the InAs/In₀.₅Ga₀.₅As heterojunction, (001) orientation, at the in-plane lattice constant of GaAs was studied in ML-HSE06 + SOC (remark: this method failed a lab check), where its CBO (In₀.₅Ga₀.₅As relative to InAs) equals 0.3 eV.
Within ML-r²SCAN, Pb5Po2Te2 (P4/nmm) (remark: without LO-TO splitting) is found to have a highest-frequency Γ mode without LO–TO splitting of 117 cm^-1.
Zn₉Cu₆Pt₂Au (P4/mmm) was studied in ML-r²SCAN, where its shear modulus equals 38 GPa.
Within ML-PBEsol, the (211) Mg₄SnAs₂ surface (I-42d) is found to have a surface energy σ of 0.6 J m⁻².
BaMn3Ge2 (P63mc) was studied in ML-r²SCAN, where its plasma frequency ωp equals 1.7 eV.
BiAl3Te6 (P21) was studied in ML-r2SCAN+rVV10, where its shear modulus equals 12 GPa.
Zr₇N₈ (Fm-3m) was studied in ML-PBEsol, where its heat of formation equals -1.8 eV/atom.
Within ML-r²SCAN, SmBO₃ (C2/c) is found to have a B0 of 163 GPa.
a-ZrO₂ covered by Co₃In, with 2 O/nm² at the interface was studied in ML-r²SCAN (remark: a learned potential made the glass; this method failed a lab check), where its effective work function equals 4.4 eV.
Within ML-r2SCAN+rVV10, the PdAs₂(110)/InN(0001)A interface (remark: this method failed a lab check) is found to have a separation work of 2.0 J m⁻².
the GdInO₃(10-10)/ThO₂(111) interface was studied in ML-r2SCAN+rVV10 with HSE06 band edges (remark: 4f levels left out), where its VBO (GdInO₃ relative to ThO₂) equals 0.1 eV.
Within ML-r²SCAN, the neutral V_N defect in PdHf₆N₄ (P-6m2) (μ_N at the N-rich limit) is found to have a defect formation enthalpy ΔHf of 3.6 eV.
KAgGeS3 (Pc) was studied in ML-rev-vdW-DF2, where its heat of formation equals -0.6 eV/atom.
Within an ML model of the study of a defect (r2SCAN, against HSE06's band edges), F on Se's site in Zn2TeSe (I-42d) (remark: further charges may be stable) is found to have a defect formation energy at mid-gap under the most favorable growth conditions of 1.4 eV.
YPdGe3 (Cmmm) was studied in ML-r²SCAN, where its plasma frequency ωp equals 4.1 eV.
Within an ML model of the study of a defect (r2SCAN, against HSE06's band edges), the Naᵢ defect in Zn₂SiO₄ (Pnma) (remark: further charges may be stable) is found to have a defect formation energy at mid-gap under the most favorable growth conditions of -0.1 eV.
Within ML-HSE06 + SOC, the In₀.₇₅Ga₀.₂₅As₀.₄₃₇₅P₀.₅₆₂₅/AlAs heterojunction, (001) orientation, at the in-plane lattice constant of InP (remark: this method failed a lab check) is found to have a CBO (AlAs relative to In₀.₇₅Ga₀.₂₅As₀.₄₃₇₅P₀.₅₆₂₅) of 0.5 eV.
Ba₄SiAs₄ (P-43n) was studied in ML-r2SCAN+rVV10, where its shear modulus equals 23 GPa.
Within ML-r²SCAN, Sr₁₅In₂Ni₁₂Sb₅ (P4mm) is found to have an estimated energy gap of 0.0 eV.
Within ML-r²SCAN, Sc2Re3Si (P63/mmc) is found to have a B0 of 211 GPa.
Ag vacancy hopping in Ag₃SbS₄ (I-42m) (ion charge: 1, path: the easiest) was studied in ML-HSE06 on a learned potential's paths, where its diffusion barrier equals 0.4 eV.
Within ML-r2SCAN+rVV10 with HSE06 band edges, the V_Hg defect in HgBe₇Te₈ (F-43m) (at the chemical potential limit most favorable to the defect) (remark: further charges may be stable) is found to have a formation energy with the Fermi level at midgap of 0.1 eV.
Within ML-r2SCAN with HSE06's shift, amorphous Hf61La28Si8Ba3 oxide (remark: a learned potential made the glass; this method failed a lab check) is found to have an estimated Tauc optical gap of 5.6 eV.
The In_Mn defect in Ca₂MnWO₆ (R3) was studied in ML-HSE06 (remark: further charges may be stable), where its donor level (0/+1) above Ev equals 2.8 eV.